Machine-learning estimates, not calculations

| crystal | space group | case | functional | remark | result |
|---|---|---|---|---|---|
| zinc-blende ZnTe | - | interstitial germanium diffusion, net charge +4 | ML-estimated r2SCAN | - | migration barrier 1.36 eV |
| C | No. 227 | (Ti_C + Zr_C) complex | ML-estimated HSE06 | - | E_bind (Fermi energy at mid-gap, positive = bound) -0.17 eV |
| fcc Rh | - | interstitial fluorine diffusion | surrogate r2SCAN | - | migration barrier 0.85 eV |
| diamond cubic Si | No. 227 | (Ge_Si + Pt_Si) complex | ML-predicted HSE06 | - | E_bind (Ge_Si^× + Pt_Si′ -> (Ge_Si–Pt_Si)′, positive = bound) 0.01 eV |
| α-Al2O3 | - | (Sn_Al + Sr_Al) complex | ML-predicted HSE06 | shallow levels aren't counted | (1+/0) donor level below the conduction band 7.29 eV |
| baddeleyite-type HfO2 | - | (Zr_Hf + Hf_i) complex | ML-HSE06 | - | E_bind (Zr_Hf^× + Hf_i′ -> (Zr_Hf–Hf_i)′, positive = bound) 0.54 eV |
| hexagonal GaN | - | (S_N + V_Ga) complex | estimated HSE06 | shallow levels aren't counted | (1-/2-) double acceptor level above the valence band 1.89 eV |
| ZB InP | - | (B_In + Si_P) complex | estimated HSE06 | shallow levels aren't counted | (2+/1-) transition level above the valence band 0.05 eV |
| 4H-SiC | No. 186 | (P_C + Sc_C) complex | estimated HSE06 | - | E_bind (P_C^• + Sc_C^× -> (P_C–Sc_C)^•, positive = bound) 0.14 eV |
| rutile GeO2 | - | interstitial carbon diffusion, net charge 0 | surrogate r2SCAN | - | migration barrier 1.53 eV |
| hexagonal La2O3 | P-3m1 | N on O's site next to interstitial Cr | surrogate HSE06 | shallow levels aren't counted | (8+/7+) transition level above the valence band 0.67 eV |
| bixbyite Sc2O3 | - | interstitial bromine diffusion, singly positive | ML-estimated r2SCAN | - | migration barrier 1.68 eV |
| AlAs | F-43m | Be migration by the interstitial mechanism, zinc-blende, charge 0 | ML-estimated r2SCAN | - | migration barrier 0.96 eV |
| rutile SnO2 | No. 136 | (Fe_i + Ni_i) complex | ML-HSE06 | - | E_bind (Fe_i^•• + Ni_i^•• -> (Fe_i–Ni_i)^••••, positive = bound) -1.21 eV |
| h-BN | No. 194 | (Nb_B + Cl_i) complex | surrogate HSE06 | - | E_bind (Nb_B^•• + Cl_i^• -> (Nb_B–Cl_i)^•••, positive = bound) -0.84 eV |
| anatase TiO2 | No. 141 | (N_O + Ta_Ti) complex | surrogate HSE06 | - | E_bind (Fermi level at the host's own trapped hole's level, positive = bound) -0.82 eV |
| wurtzite AlN | No. 186 | (C_Al + Ti_Al) complex | estimated HSE06 | shallow levels aren't counted | (0/1-) acceptor level above the valence band 4.03 eV |
| α-SnO | P4/nmm | K on Sn's site next to interstitial C | ML-HSE06 | - | E_bind (K_Sn′ + C_i^•• -> (K_Sn–C_i)^•, positive = bound) 0.89 eV |
| zinc-blende CdTe | - | (Te_Cd + W_Cd) complex | ML-estimated HSE06 | shallow levels aren't counted | (1+/0) donor level above the valence band 0.96 eV |
| 2H-WSe2 | P63/mmc | F on Se's site next to Si on Se's site | ML-predicted HSE06 | shallow levels aren't counted | (1+/0) donor level above the valence band 0.08 eV |
| monoclinic ZrO2 | - | interstitial chromium diffusion, singly positive | ML-estimated r2SCAN | - | migration barrier 2.74 eV |
| HfZrO4 | No. 7 | (Ge_Zr + V_Zr) complex, ordered mixed crystal | surrogate HSE06 | shallow levels aren't counted | (4-/6-) transition level above the valence band 4.85 eV |
| diamond-cubic Ge | - | (Al_Ge + Ti_Ge) complex | ML-estimated HSE06 | - | E_bind (Al_Ge′ + Ti_Ge^× -> (Al_Ge–Ti_Ge)′, positive = bound) -0.1 eV |
| antiferrodistortive SrTiO3 | - | (Fe_Ti + Cr_i) complex | ML-estimated HSE06 | - | E_bind (neutral pair from neutral constituents, positive = bound) 2.75 eV |